Within ML-HSE, InHfVO6 [P212121] is found to have a static k value of 34.
VTe2/1L WSSe (Se side down) was studied in ML-r²SCAN+rVV10 with HSE06 band edges (remark: this method failed a lab check), where its n-type Schottky barrier equals 1.5 eV.